formula & space group & method & bulk modulus [GPa] \\
\hline
CaYAg4 & Cmmm & ML-r²SCAN & 67 \\
Ba(C3H2O3N3)2·2H2O & #2 & ML-r2SCAN+rVV10 & 33.1 \\